# Predictions of a model fitted to DFT for materials that may not exist (not simulated directly)

Calculations on H at an interstitial site in K2Ca3Se4 in #70 with ML-DD-RSH-CAM (remark: further charges may be stable) yield a charge-state transition level (+/0) referenced to the VBM of 2.29 eV.